Rough figures, taken from calculations and perturbed at random

diamond, interstitial Ar atom carrying total charge 0
functional: approximate HSE06
remark: At the highest saddle the closed shell isn't the lowest electronic state
kinetic barrier to long-range diffusion (in all three dimensions): 3.52 eV

Ge, P atom at an interstitial site in charge state +1, diamond-cubic
functional: approximate r2SCAN
activation energy for migration (in all three dimensions): 0.62 eV

ZrO2 [P21/c], N migration by the vacancy mechanism, monoclinic, on O's site, paired with a vacancy of O, charge +1
functional: approximate HSE06
kinetic barrier to long-range diffusion (within the (1 0 0) plane): 1.73 eV

SnO, In(i) in the +1 charge state, tetragonal
functional: approximate r2SCAN
diffusion barrier (within the (0 0 1) plane): 0.61 eV

TiO2, +1 state of H_i, rutile
functional: approximate HSE06
remark: The test that the top is a first-order saddle didn't settle
migration energy (along [0 0 1]): 0.45 eV

3C-SiC, interstitial Pt, q = +2
functional: approximate r2SCAN
activation energy for migration (in all three dimensions): 2.15 eV

Al2O3, interstitial Ta in the +2 charge state, θ-phase, unpaired electrons: 1
functional: approximate HSE06
migration barrier (along [0 0 1]): 1.26 eV

La2O3 [P-3m1], Co migration by the interstitial mechanism, hexagonal, charge +1, unpaired electrons: 2
functional: approximate r2SCAN
energy barrier for diffusion (excluding formation) (within the (0 0 1) plane): 1.16 eV

Sc2O3, Mn(i)^+3, bixbyite, unpaired electrons: 4
functional: approximate r2SCAN
migration barrier (in all three dimensions): 0.81 eV

hafnon, HfSiO4, interstitial Au in charge state -1
functional: approximate r2SCAN
migration barrier (along [0 0 1]): 0.56 eV